Values estimated by a neural network for real and hypothetical materials

ML-r2SCAN+U shifted to the HSE06 gap predicts that FeMn$_3$Mg$_7$Sb$_3$O$_{20}$ [C2] has a birefringence value (Δn) at λ = 589 nm of 0.135.
ML-r2SCAN shifted to the HSE06 gap gives Ba2SmCu2NbO8 [Ibca] a birefringence value (Δn) at λ = 589 nm of 0.28.
ML-r2SCAN+rVV10 shifted to the HSE06 gap predicts that SnAc$_2$I$_2$ [R-3m] has a birefringence value (Δn) at λ = 589 nm of 0.73.
ML-r2SCAN+rVV10 shifted to the HSE06 gap gives AgInBi4Te8 [P63/m] a birefringence value (Δn) at λ = 589 nm of 0.59.
ML-r2SCAN shifted to the HSE06 gap gives U$_3$GdCs$_2$O$_{12}$ [P2$_1$/c] a birefringence value (Δn) at λ = 589 nm of 0.0252.
ML-r2SCAN+rVV10 shifted to the HSE06 gap predicts that Hg$_2$CdI$_3$Cl$_3$ [Cmc2$_1$] has a birefringence value (Δn) at λ = 589 nm of 0.28.
ML-r2SCAN+rVV10 shifted to the HSE06 gap gives Pr2FeSn3Hg2Se12 [P21] a birefringence value (Δn) at λ = 589 nm of 0.27.
ML-r2SCAN+rVV10 shifted to the HSE06 gap gives Pu$_2$NpK$_3$S$_6$ [C2/m] a birefringence value (Δn) at λ = 589 nm of 0.73.
ML-r2SCAN+rVV10 shifted to the HSE06 gap predicts that Ge$_9$H$_{10}$ClNO$_2$ [P-1] has a birefringence value (Δn) at λ = 589 nm of 0.26.
ML-r2SCAN shifted to the HSE06 gap gives BaP$_2$ [P2$_1$/c] a birefringence value (Δn) at λ = 589 nm of 0.69.
ML-r2SCAN shifted to the HSE06 gap predicts that Ba$_4$TlSbS$_8$ [P2/c] has a birefringence value (Δn) at λ = 589 nm of 0.124.
ML-r2SCAN+rVV10 shifted to the HSE06 gap gives C$_{16}$H$_9$NO$_6$ [Pc] a birefringence value (Δn) at λ = 589 nm of 0.59.
ML-r2SCAN shifted to the HSE06 gap predicts that ZnCu$_2$GeO$_4$ [I-42m] has a birefringence value (Δn) at λ = 589 nm of 0.26.
ML-r2SCAN shifted to the HSE06 gap predicts that CrLiRbTe$_4$ [P6$_3$] has a birefringence value (Δn) at λ = 589 nm of 0.36.
ML-r2SCAN+rVV10 shifted to the HSE06 gap predicts that C$_{13}$Br$_8$F$_2$O [C2/c] has a birefringence value (Δn) at λ = 589 nm of 0.36.
ML-r2SCAN+U shifted to the HSE06 gap predicts that BaNi$_4$O$_9$ [P2/c] has a birefringence value (Δn) at λ = 589 nm of 0.57.
ML-r2SCAN+rVV10 shifted to the HSE06 gap gives C$_2$H$_2$BrN$_3$ [Pca2$_1$] a birefringence value (Δn) at λ = 589 nm of 0.246.
ML-r2SCAN shifted to the HSE06 gap predicts that BiAg$_5$H$_8$ [Cmcm] has a birefringence value (Δn) at λ = 589 nm of 0.125.
ML-r2SCAN shifted to the HSE06 gap predicts that MgCeNa$_2$S$_4$ [P2/m] has a birefringence value (Δn) at λ = 589 nm of 0.36.
ML-r2SCAN+rVV10 shifted to the HSE06 gap gives Li$_2$GeSe$_3$ [Cmc2$_1$] a birefringence value (Δn) at λ = 589 nm of 0.138.
ML-r2SCAN+U shifted to the HSE06 gap gives TiPbO$_4$ [I-4m2] a birefringence value (Δn) at λ = 589 nm of 0.063.
ML-r2SCAN shifted to the HSE06 gap predicts that LiB$_5$O$_2$N$_4$ [P-4m2] has a birefringence value (Δn) at λ = 589 nm of 0.053.
ML-r2SCAN+rVV10 shifted to the HSE06 gap predicts that C$_6$H$_{10}$EuBr$_3$O$_{11}$P$_2$ [C2/c] has a birefringence value (Δn) at λ = 589 nm of 0.27.
ML-r2SCAN+rVV10 shifted to the HSE06 gap predicts that Si$_{19}$H$_{18}$O$_3$ [C2/m] has a birefringence value (Δn) at λ = 589 nm of 0.217.